Surrogate-model predictions

Task: estimate the surrogate r2SCAN+rVV10 result for P6422 TaSi2(10-10) on I-42d ZnSnP2(110) (remark: this method failed a lab check: work of separation).
Answer: work of separation 2 J/m²

Task: estimate the surrogate r2SCAN+rVV10 result for the TaGe<sub>2</sub> (0001)/Pa (101) interface.
Answer: work of separation 3.59 J/m²

Task: estimate the surrogate r2SCAN+rVV10 result for I4/mmm Y2BiO2(001) on P-3m1 Nd2O3(0001) (remark: this method failed a lab check: work of separation).
Answer: work of separation 1.43 J/m²

Task: estimate the surrogate r2SCAN+rVV10 result for the Pt<sub>2</sub>Si (112)/PtCoO<sub>2</sub> (11-20) interface.
Answer: work of separation 2.24 J/m²

Q: What does surrogate r2SCAN+rVV10 give for the Ta (111)/ErMg (111) interface?
A: The work of separation is 3.18 J/m².

Task: estimate the surrogate r2SCAN+rVV10 result for the Ca<sub>2</sub>Si (100)/rhombohedral Ga<sub>2</sub>O<sub>3</sub> (0001) interface.
Answer: work of separation 2.51 J/m²

Task: estimate the surrogate r2SCAN+rVV10 result for the LaRh<sub>2</sub> (111)/Nb<sub>5</sub>N<sub>6</sub> (0001) interface.
Answer: work of separation 3.5 J/m²

Task: estimate the surrogate r2SCAN+rVV10 result for I4/mmm TiGa3(101) on Fm-3m BaS(100) (remark: this method failed a lab check: work of separation).
Answer: work of separation 0.77 J/m²